# Surrogate-model predictions (not simulated directly)

crystal  symmetry  method  plasma frequency [eV]
SrLaAu5As2  Cm  ML-r2SCAN  2.67
PtEuSi  P213  ML-r2SCAN  2.07
IrRhYLa  F-43m  ML-r2SCAN  3.44
Y8P3Te3Se  R-3m  ML-r²SCAN+rVV10  2.47
Mg6ZrInCo5  I4/mmm  ML-r2SCAN  2.56
Pt3Ir27Zr4Y2  Pbam  ML-r2SCAN  3.65
W2Ta4Tb6C9  P4/nmm  ML-r2SCAN  2.53
Ir4Na6Ba2Rb3C6O28  P2/m  ML-r2SCAN  0.45